Learned estimates of DFT results for real and hypothetical materials:

Crystal & Symmetry & Theory & Shear modulus [GPa] \\
\hline
tetragonal Cs₂PdAuO₂ & P4₂/mnm, tetragonal & ML-r2SCAN+U & 12.3 \\
rhombohedral NdDyTe₂ & R3̄m, rhombohedral & ML-r2SCAN+rVV10 & 25.6 \\
Ca27Mg9Sb12N6O2 & I-4 & ML-r2SCAN+rVV10 & 36.4 \\
SrIrGa5 & P4/mmm & ML-r2SCAN & 46.1 \\